Surrogate-model predictions

## diamond cubic Si (Fd-3m), interstitial Cu next to interstitial Ni
ML-estimated HSE06 results
remark: shallow levels aren't counted
transition level above valence band (+1/0): 0.97 eV

## C (Fd-3m), As on C's site next to Te on C's site
surrogate HSE06 results
binding energy (positive if they attract) (As_C(0) + Te_C(0) → As_C–Te_C(0)): 0.99 eV

## bixbyite indium(III) oxide, Y_In-C_O associate
estimated HSE06 results
remark: shallow levels aren't counted
transition level below conduction band (+6/+4): 1.17 eV

## MoS2 (P63/mmc), Nb migration by the interstitial mechanism, bulk 2H, charge +5
ML-estimated r2SCAN results
migration barrier: 1.5 eV

## α-quartz silica (P3221), O_i-Be_i associate
ML-estimated HSE06 results
remark: shallow levels aren't counted
transition level below conduction band (+1/0): 4.19 eV

## Ge (Fd-3m), Fe migration by the vacancy mechanism, diamond-cubic, on Ge's site, paired with a vacancy of Ge, charge +2
estimated r2SCAN results
migration barrier: 1.01 eV

## 2H-tungsten disulfide, K_i-Mo_W associate
surrogate HSE06 results
binding energy (positive if they attract) (between neutral defects): -0.07 eV

## hexagonal germania, Ti_Ge-F_O associate
estimated HSE06 results
binding energy (positive if they attract) (Fermi level at mid-gap): 0.42 eV

## o-hafnia (Pca21), Ni_i-Y_Hf associate
ML-HSE06 results
remark: shallow levels aren't counted
transition level above valence band (+2/+1): 1.32 eV

## cubic BN, Zn on B's site next to interstitial H
ML-estimated HSE06 results
remark: shallow levels aren't counted
transition level above valence band (0/-2): 5 eV

## zinc-blende Si0.5Ge0.5 (F-43m), O_Si-Be_Ge associate, an ordered alloy
ML-estimated HSE06 results
binding energy (positive if they attract) (Fermi level at the valence band's top): 1.97 eV

## c-boron arsenide, N_i-Si_B associate
ML-estimated HSE06 results
binding energy (positive if they attract) (Si_B(+1) + N_i(0) → Si_B–N_i(+1)): 0.13 eV

## theta-Al2O3 (C2/m), Nb on Al's site next to Re on Al's site
estimated HSE06 results
remark: shallow levels aren't counted
transition level above valence band (-1/-2): 6.38 eV

## zircon-type hafnium silicate (I41/amd), oxygen-vacancy-assisted migration of oxygen-site selenium, q = +2
ML-predicted r2SCAN results
migration barrier: 2.83 eV

## 3C-SiC (F-43m), Cl on C's site next to a vacancy of Si
ML-predicted HSE06 results
binding energy (positive if they attract) (Cl_C(+1) + v_Si(-1) + e⁻ → Cl_C–v_Si(-1)): 5.05 eV

## A-type lanthana, Ni_i-H_i associate
surrogate HSE06 results
remark: shallow levels aren't counted
transition level below conduction band (-2/-3): 0.17 eV

## gold, gold-vacancy-assisted migration of gold-site beryllium
estimated r2SCAN results
migration barrier: 0.37 eV

## bixbyite yttria (Ia-3), interstitial sodium (Na_i) diffusion, q = +1
ML-r2SCAN results
migration barrier: 1.42 eV

## InGaZnO4 (P2/m), Ba on In's site next to Mg on In's site, an ordered alloy
estimated HSE06 results
binding energy (positive if they attract) (Ba_In(0) + Mg_In(0) → Ba_In–Mg_In(0)): 0.78 eV

## wurtzite GaN (P63mc), Mo on Ga's site next to Zr on Ga's site
ML-predicted HSE06 results
binding energy (positive if they attract) (Mo_Ga(0) + Zr_Ga(+1) → Mo_Ga–Zr_Ga(+1)): 0.27 eV

## cubic zinc sulphide, Li_i-C_i associate
ML-predicted HSE06 results
remark: shallow levels aren't counted
transition level above valence band (0/-1): 2.04 eV

## monoclinic zirconium dioxide (P21/c), Cu_i-La_Zr associate
ML-HSE06 results
binding energy (positive if they attract) (La_Zr(0) + Cu_i(+2) → La_Zr–Cu_i(+2)): 0.57 eV

## CuAu-I ordered In0.5Ga0.5As, S_As-Ge_In associate, an ordered alloy
ML-predicted HSE06 results
remark: shallow levels aren't counted
transition level above valence band (+2/0): 0.47 eV

## α-tin monoxide, Sc_Sn-Cu_Sn associate
ML-HSE06 results
remark: shallow levels aren't counted
transition level above valence band (-1/-2): 0.54 eV